# ML estimates for real and hypothetical materials (not simulated directly)

Sb₄Se₉₆ glass (at.%) was studied in ML-r²SCAN+rVV10 (remark: a learned potential made the glass), where its elastic modulus equals 11.9 GPa.